RbScW2O8 (rubidium scandium double tungstate) in P-3m1, (0001) surface | ML-r²SCAN | ionization energy 6.8 eV
Cr4 Sb3 Se12 Y1 in P1 | ML-HSEsol | estimated band gap 0.6 eV
a-In0.37Ge0.35Se0.28 | ML-r2SCAN+rVV10 (remark: a learned potential made the glass) | formation energy -0.2 eV/atom
CdCON2H4Cl2 in P-1, (001) surface, from the bulk band edges | ML-HSE06 | ionization energy 8.0 eV
Ba2Cu in Pnma | ML-PBEsol | estimated band gap 0.0 eV
amorphous Al54Si33Ca13 oxynitride with 31% N | ML-r²SCAN (remark: a learned potential made the glass) | static dielectric constant 9
TaVO5 (tantalum vanadium oxide) in P2_1/c, Zr_Ta, Δμ at the growth limit of lowest defect ΔHf | ML-r2SCAN with HSE06 band edges (remark: further charges may be stable) | formation energy with Fermi level in mid gap 1.0 eV
Sr3Zn4Ni4Hg14O25 in P4/nmm | ML-r2SCAN+U and HSE06 | electronic permittivity 4.9
VRh2 intermetallic in Immm | ML-r²SCAN | shear modulus 109 GPa
R3m InSe(0001) on P63/mmc WSe2(0001) | ML-r2SCAN+rVV10 with HSE06 band edges | valence offset (film less substrate) -0.5 eV
Hf4RuLa3 intermetallic in P4/mmm | ML-r²SCAN | estimated band gap 0.0 eV
RbPrSe4 (rubidium praseodymium selenide) in I4/mcm | ML-r2SCAN+rVV10 | bulk modulus 38 GPa
amorphous Al84B16 oxynitride with 47% N | ML-r2SCAN+rVV10 (remark: a learned potential made the glass) | density 3.0 g/cm³
a-Ge0.05Te0.67Se0.28 | ML-r2SCAN with HSE06's shift (remark: a learned potential made the glass; this method failed a lab check) | estimated Tauc gap 0.6 eV
VRh2Al in R-3m, (0001) surface | ML-r²SCAN | surface energy 2.1 J/m2
In2W2O7 (indium tungsten oxide) in C2/c | ML-HSE06 | electronic permittivity 5.8